| crystal | functional | remark | density [g/cm³] |
|---|---|---|---|
| glassy Fe57Co35Ga8 | ML-r²SCAN | a learned potential made the glass | 8.06 |
| Mg30Sb22B48 glass | ML-r2SCAN+rVV10 | a learned potential made the glass | 3.94 |